Machine-learning estimates for known or invented materials

At the ML-r2SCAN and r2SCAN+rVV10 level, Ag15Rb6Cs4Fr5P10 (No. 166) shows an εs of 11.0.
According to ML-r2SCAN meta-GGA, Cu2RbCs16Te2PSe10 (No. 152) has an εs of 8.4.
At the ML-r2SCAN+U and HSE06 level, GePbO4 (No. 62) shows an εs of 12.4.
According to ML-PBEsol+U, LuSb3O6 (No. 148) has an εs of 18.3.